Neural-network predictions:

We ran ML-r²SCAN on Bi in Mo at 400 K and found that its free energy of segregation to grain boundaries is -1.65 eV.

When the Ag host with Sr solute at T = 600 K is calculated with ML-r²SCAN, the free energy of segregation to grain boundaries is -0.90 eV.

When Zr in Ni at 700 K is calculated with ML-r²SCAN, the free energy of segregation to grain boundaries is -1.13 eV.

We ran ML-r²SCAN on Mn in Ir at 400 K and found that its free energy of segregation to grain boundaries is -0.19 eV.

We ran ML-r²SCAN on La solute in hcp Co at 800 K and found that its free energy of segregation to grain boundaries is -1.80 eV.

When the Pd host with Ca solute at T = 500 K is calculated with ML-r²SCAN, the free energy of segregation to grain boundaries is -0.60 eV.

We ran ML-r²SCAN on Zr solute in hcp Co at 800 K and found that its free energy of segregation to grain boundaries is -0.88 eV.

When Rh in Co at 750 K is calculated with ML-r²SCAN, the free energy of segregation to grain boundaries is -0.22 eV.